Rough figures, taken from calculations and perturbed at random.

System: the platinum–vacancy pair moving on the ruthenium sublattice in hcp Ru (P6_3/mmc, #194); functional: approximate r2SCAN; highest transition-state energy among solute hops: about 2.5 eV.
The approximate HSE06 result for the highest transition-state energy among solute hops of the gallium–vacancy pair moving on the carbon sublattice in diamond-cubic C (Fd-3m, #227, -2 charge state, unpaired electrons: 1) (remark: r2SCAN's barrier changed by -0.39 eV from the smaller supercell to the larger, so it may not be converged in the cell's size) is 8.59 eV.
The table lists the approximate r2SCAN highest transition-state energy among solute hops for In migration by the vacancy mechanism in La2O3 (P-3m1, hexagonal, on La's site, paired with a vacancy of La, charge -3) as 1.25 eV.
For Ca migration by the vacancy mechanism in Y2O3 (Ia-3, bixbyite, on Y's site, paired with a vacancy of Y, charge -4) (remark: The guest and the vacancy have formal charges of one sign, so they may repel, and be kept together only by the definition), approximate r2SCAN gives the highest transition-state energy among solute hops as 2.5 eV.
System: the oxygen–vacancy pair moving on the germanium sublattice in diamond-cubic Ge (Fd-3m, #227, neutral) (remark: At the lowest form or the saddle a carrier is only weakly bound, and spreads over much of the supercell); functional: approximate HSE06; highest transition-state energy among solute hops: about 1.42 eV.
Density functional theory with approximate HSE06 puts the highest transition-state energy among solute hops for the zirconium–vacancy pair moving on the hafnium sublattice in monoclinic HfO2 (P2_1/c, #14, -4 charge state) at about 1.53 eV.
For the indium–vacancy pair moving on the tin sublattice in rutile O2Sn (P4_2/mnm, #136, -5 charge state) (remark: r2SCAN's barrier changed by -0.46 eV from the smaller supercell to the larger, so it may not be converged in the cell's size; The guest and the vacancy have formal charges of one sign, so they may repel, and be kept together only by the definition), the approximate HSE06 highest transition-state energy among solute hops is about 2.0 eV.
For the highest transition-state energy among solute hops of the indium–vacancy pair moving on the aluminum sublattice in corundum Al2O3 (R-3c, #167, -3 charge state), approximate HSE06 yields 2.7 eV.
The highest transition-state energy among solute hops that approximate HSE06 assigns to the aluminum–vacancy pair moving on the scandium sublattice in bixbyite O3Sc2 (Ia-3, #206, -3 charge state) is about 2.20 eV.
Within approximate r2SCAN, the highest transition-state energy among solute hops for the chromium–vacancy pair moving on the nickel sublattice in fcc Ni (Fm-3m, #225) comes to about 0.7 eV.
Evaluating the highest transition-state energy among solute hops for the arsenic–vacancy pair moving on the nitrogen sublattice in wurtzite GaN (P6_3mc, #186, +1 charge state) with approximate HSE06 gives about 2.9 eV.
Question: For the boron–vacancy pair moving on the silicon sublattice in 4H-CSi (P6_3mc, #186, neutral, unpaired electrons: 1), what is the highest transition-state energy among solute hops in approximate HSE06? Answer: about 6.6 eV.
Note on the magnesium–vacancy pair moving on the beryllium sublattice in wurtzite BeO (P6_3mc, #186, -2 charge state): highest transition-state energy among solute hops with approximate r2SCAN is 0.77 eV.
